These calculated values have been blurred a little, so none is exact

- wurtzite AlN (space group P6$_{3}$mc, no. 186), pair made of N-site O and Al-site Zr: approximate hybrid DFT (HSE06) (2+/+) CTL above the VBM 3.64 eV
- m-HfO$_{2}$, pair made of Hf-site Al and H at an interstitial site: approximate hybrid DFT (HSE06) pairing energy (Al$_\text{Hf}^{×}$ + H$_\text{i}^{•}$ → (Al$_\text{Hf}$–H$_\text{i}$)$^{•}$, positive = bound) 0.6 eV
- β-Ga$_{2}$O$_{3}$, pair made of Ga-site Fe and Ga-site Mg: approximate hybrid DFT (HSE06) (+/0) CTL above the VBM 0.26 eV
- θ-Al$_{2}$O$_{3}$, Al-site Hf: approximate hybrid DFT (HSE06) acceptor ionization energy (0/-) 5.93 eV
- HfZrO$_{4}$ (space group Pc, no. 7), pair made of Hf-site La and Hf-site Ti, an ordered alloy: approximate hybrid DFT (HSE06) (remark: the host may rearrange around La_Hf–Ti_Hf(+1); the host may rearrange around La_Hf(+1)) pairing energy (La$_\text{Hf}^{•}$ + Ti$_\text{Hf}^{×}$ → (La$_\text{Hf}$–Ti$_\text{Hf}$)$^{•}$, positive = bound) 0.14 eV
- 4H-SiC, pair made of C-site N and Si-site P: approximate hybrid DFT (HSE06) pairing energy (N$_\text{C}^{•}$ + P$_\text{Si}^{•}$ + 2 e⁻ → (N$_\text{C}$–P$_\text{Si}$)$^{×}$, positive = bound) 1.22 eV